crystal, theory, remark, E_form [eV per atom]
amorphous Nb43Y29Sc28 oxide, ML-r2SCAN+rVV10, a learned potential made the glass, -3.4